# Estimates from a network trained on simulations

1. BaAg2SiSe3O [P1]: ML-r2SCAN+rVV10 m_h* 0.47 mₑ